Estimated by a model fitted to DFT

Within estimated r²SCAN+rVV10, Pnma PtGe(011) on R-3m PtCoO2(0001) is found to have a work of separation of 4.02 J/m².
a P6₃/mmc Co(101̄1)/F4̄3m ZnTe(110) stack was studied in estimated r²SCAN+rVV10 (remark: this method failed a lab check: work of separation), where its work of separation equals 1.47 J/m².
Fm-3m Cu(100) on Pm-3m YPt3(100) was studied in estimated r²SCAN+rVV10, where its work of separation equals 3.93 J/m².
Within estimated r²SCAN+rVV10, an I4/mcm Ta₅Si₃(110)/Im3̄m Ta(110) stack is found to have a work of separation of 4.59 J/m².
Within estimated r²SCAN+rVV10, a P6/mmm HfB₂(0001)/I4̄ BAsO₄(100) stack (remark: this method failed a lab check: work of separation) is found to have a work of separation of 4.47 J/m².
Within estimated r²SCAN+rVV10, a Fm3̄m ScS(100)/P4/nmm BaHfN₂(001) stack (remark: this method failed a lab check: work of separation) is found to have a work of separation of 0.53 J/m².
a P3̄m1 PtS₂(0001)/C2/c SrAl₄O₇(100) stack was studied in estimated r²SCAN+rVV10, where its work of separation equals 0.33 J/m².
an Im3̄m Cs(100)/Fd3̄m PrMg₂(100) stack was studied in estimated r²SCAN+rVV10, where its work of separation equals 0.62 J/m².
a Pm3̄m PrCd(111)/R3̄ In₆WO₁₂(0001) stack was studied in estimated r²SCAN+rVV10 (remark: this method failed a lab check: work of separation), where its work of separation equals 2.29 J/m².
Within estimated r²SCAN+rVV10, a P6₃/mmc Co(101̄1)/F4̄3m AgI(110) stack (remark: this method failed a lab check: work of separation) is found to have a work of separation of 1.19 J/m².
Within estimated r²SCAN+rVV10, Pm-3m AuZn(111) on P4/mmm CoPt(001) is found to have a work of separation of 3.64 J/m².
Within estimated r²SCAN+rVV10, Pm-3m RuAl(100) on I4/mmm Ca4As2O(001) (remark: this method failed a lab check: work of separation) is found to have a work of separation of 2.39 J/m².